Predictions of a model fitted to DFT for real and hypothetical materials:

Within ML-r2SCAN+rVV10 with HSE06 band edges, Ni3S2(10-11) deposited on BiSe2(10-1) (remark: this method failed a lab check) is found to have a hole injection barrier of 0.6 eV.